Estimates for ideal, clean interfaces

ML-estimated r2SCAN+rVV10 gives trigonal TiTe2(0001)/rhombohedral AlF3(01-12) (remark: this method failed a lab check: work of separation) a work of separation of 0.18 J/m².
ML-estimated r2SCAN+rVV10 predicts that CuPd(110) on SrMoO4(001) (remark: this method failed a lab check: a work of adhesion's change between two substrates) has a work of separation of 0.76 J/m².
ML-estimated r2SCAN+rVV10 gives trigonal Ti2O(0001)/orthorhombic HfSi(001) a work of separation of 3.93 J/m².
ML-estimated r2SCAN+rVV10 gives face-centered cubic Pd(110)/antiperovskite Ti3AlC(111) a work of separation of 5.01 J/m².
ML-estimated r2SCAN+rVV10 gives hexagonal La10Si8O3(10-10)/orthorhombic Cu2GeTe3(121) a work of separation of 1.9 J/m².
ML-estimated r2SCAN+rVV10 gives cubic TiIr3(111)/monoclinic CaGa4O7(100) (remark: this method failed a lab check: work of separation) a work of separation of 2.43 J/m².
ML-estimated r2SCAN+rVV10 gives P63/mmc CrSb(10-10) on Aem2 Bi2TeO5(100) (remark: this method failed a lab check: work of separation) a work of separation of 0.24 J/m².
ML-estimated r2SCAN+rVV10 gives hexagonal YB2(10-11)/rhombohedral AgInO2(01-12) (remark: this method failed a lab check: work of separation) a work of separation of 2.82 J/m².